At ambient conditions the ML-estimated maximum zone-centre phonon frequency of caesium hexachloroosmate is 366 wavenumbers.
We study F6K2Sn, whose ML-estimated highest phonon frequency is 548 cm⁻¹.